Machine-learning estimates, not calculations

Compound & Functional & Remark & Result \\
\hline
Pm-3m SrTl(100) on Pnma Pt2Ge3(100) & ML-r2SCAN+rVV10 & - & work of separation (WoS) 2.1 J m⁻² \\
hexagonal Hf(10$\bar{1}$0)/trigonal BeF$_2$(10$\bar{1}$0) interface & ML-r2SCAN+rVV10 & this method failed a lab check: work of separation & work of separation (WoS) 1.45 J m⁻² \\
hexagonal Co(10$\bar{1}$0)/cubic Si(111) interface & ML-r2SCAN+rVV10 & this method failed a lab check: work of separation & work of separation (WoS) 3.64 J m⁻² \\
tetragonal TaRu(101)/rhombohedral La$_2$GeI$_2$(0001) interface & ML-r2SCAN+rVV10 & this method failed a lab check: work of separation & work of separation (WoS) 0.45 J m⁻² \\
cubic VTc(111)/orthorhombic TiSi(001) interface & ML-r2SCAN+rVV10 & - & work of separation (WoS) 4.05 J m⁻² \\
tetragonal SrZnF$_4$(001)/trigonal BaMg$_2$As$_2$(0001) interface & ML-r2SCAN+rVV10 & - & work of separation (WoS) 0.83 J m⁻² \\
I4/mmm TiAl3(112) on Pm-3m RuAl(110) & ML-r2SCAN+rVV10 & - & work of separation (WoS) 4.48 J m⁻² \\
cubic VRh$_3$(100)/tetragonal ZrO$_2$(100) interface & ML-r2SCAN+rVV10 & this method failed a lab check: work of separation & work of separation (WoS) 2.2 J m⁻² \\
tetragonal Nb$_4$O$_5$(100)/tetragonal MgSb$_2$O$_6$(001) interface & ML-r2SCAN+rVV10 & this method failed a lab check: work of separation & work of separation (WoS) 5.57 J m⁻² \\
rhombohedral RbYS$_2$(10$\bar{1}$1)/orthorhombic ZnSiN$_2$(100) interface & ML-r2SCAN+rVV10 & - & work of separation (WoS) 0.58 J m⁻² \\
orthorhombic BaPd(010)/cubic YNiSb(100) interface & ML-r2SCAN+rVV10 & this method failed a lab check: work of separation & work of separation (WoS) 1.37 J m⁻² \\
cubic ScPt$_3$(100)/orthorhombic Ag$_3$AsS$_4$(010) interface & ML-r2SCAN+rVV10 & this method failed a lab check: work of separation & work of separation (WoS) 2.09 J m⁻² \\
tetragonal Pd$_4$S(001)/cubic Rb$_2$PbCl$_6$(111) interface & ML-r2SCAN+rVV10 & this method failed a lab check: work of separation & work of separation (WoS) 1.44 J m⁻² \\
W(100) (Pm$\bar{3}$n)/tetragonal Nb$_5$Se$_4$(100) interface & ML-r2SCAN+rVV10 & - & work of separation (WoS) 2.15 J m⁻² \\
cubic Na(110)/orthorhombic MgTi$_2$O$_5$(110) interface & ML-r2SCAN+rVV10 & this method failed a lab check: work of separation & work of separation (WoS) 0.81 J m⁻² \\
trigonal PbSb$_2$O$_6$(10$\bar{1}$1)/rhombohedral NaN$_3$(01$\bar{1}$2) interface & ML-r2SCAN+rVV10 & - & work of separation (WoS) 0.74 J m⁻² \\
tetragonal In(101)/orthorhombic FeB(210) interface & ML-r2SCAN+rVV10 & - & work of separation (WoS) 1.74 J m⁻² \\
La(111) on a quartz-structured SiO$_2$(0001) substrate & ML-r2SCAN+rVV10 & this method failed a lab check: a work of adhesion's change between two substrates & interfacial cleavage energy 0.39 J m⁻² \\
tetragonal MoO$_2$(100)/cubic MgO(100) interface & ML-r2SCAN+rVV10 & this method failed a lab check: work of separation & work of separation (WoS) 0.7 J m⁻² \\
cubic GaSb(100)/orthorhombic KAuO$_2$(010) interface & ML-r2SCAN+rVV10 & - & work of separation (WoS) 0.53 J m⁻² \\
trigonal HfTe$_2$(0001)/rhombohedral TlBiTe$_2$(01$\bar{1}$2) interface & ML-r2SCAN+rVV10 & this method failed a lab check: work of separation & work of separation (WoS) 0.2 J m⁻² \\
orthorhombic ZrSi(111)/orthorhombic IrSi(011) interface & ML-r2SCAN+rVV10 & - & work of separation (WoS) 2.87 J m⁻² \\
hexagonal BN(0001)/cubic InAs(111)A interface & ML-r2SCAN+rVV10 & - & work of separation (WoS) 0.34 J m⁻² \\
rhombohedral PtCoO$_2$(01$\bar{1}$2)/cubic Cu(100) interface & ML-r2SCAN+rVV10 & - & work of separation (WoS) 2.45 J m⁻² \\